Machine-learning estimates, not calculations

cubic LiZn(111) on rhombohedral Ga2O3(01-12) by ML-predicted r²SCAN+rVV10 (remark: this method failed a lab check: work of separation) → work per unit area to separate the interface into two free surfaces 1.74 J/m^2
tetragonal Pd4Se(100) on antiperovskite K3AuO(110) by ML-predicted r²SCAN+rVV10 (remark: this method failed a lab check: work of separation) → work per unit area to separate the interface into two free surfaces 1.01 J/m^2
R-3c GaF3(10-14) on I23 Bi12GeO20(110) by ML-predicted r²SCAN+rVV10 → work per unit area to separate the interface into two free surfaces 0.97 J/m^2
hexagonal BaAg5(0001) on hexagonal InGaO3(0001) by ML-predicted r²SCAN+rVV10 (remark: this method failed a lab check: work of separation) → work per unit area to separate the interface into two free surfaces 1.66 J/m^2